# Values estimated by a neural network (not simulated directly)

Calculations on Zn3Sc2S6 in bilayer form with ML-r²SCAN+rVV10 (remark: this method failed a lab check) yield a work of separation of 0.390 J/m².

Calculations on Ge-Sc-O-N glass (cation ratio Ge:Sc = 93:7, N/(N+O) = 0.22) with ML-hybrid DFT (HSE06) (remark: a learned potential made the glass) yield an estimated gap with tail states of 3.64 eV.

Calculations on amorphous Hf56Ge25Ga19 oxide with ML-r²SCAN+rVV10 (remark: a learned potential made the glass) yield a formation energy of -2.91 eV/atom.

Calculations on GaN with an amorphous ErTaO4 overlayer with ML-r²SCAN with hybrid band edges (remark: a learned potential made the glass; this method failed a lab check; 4f levels left out) yield an electron barrier of 1.60 eV.

With ML-DFT (r2SCAN), we obtain for the (012) surface of B2PBi [Pmma] a work function of 4.44 eV.

Calculations on amorphous Al94Hf6 oxynitride with 47% N with ML-r²SCAN+rVV10 (remark: a learned potential made the glass) yield a density of 3.65 g/cm³.

Calculations on Cd on Zn's site in ZnIn2TeSe3 [P1] with ML-r²SCAN+rVV10 with HSE06 band edges (remark: further charges may be stable) yield a transition level above valence band (0/-1) of 2.11 eV.

With ML-hybrid DFT (HSE06), we obtain for amorphous Se82Y18 oxide (remark: a learned potential made the glass) an estimated gap with tail states of 4.41 eV.